Surrogate-model predictions (not first-principles results).

We ran ML-r²SCAN+U on the Pb–Ti antisite pair in Ba2PbTiO6 in Cm (charge: 0) and found that its site-exchange energy for two neighboring atoms is 0.25 eV.

We ran ML-r2SCAN on the Ba–Mg antisite pair in BaMgSi in P-62m (charge: 0) and found that its site-exchange energy for two neighboring atoms is 2.00 eV.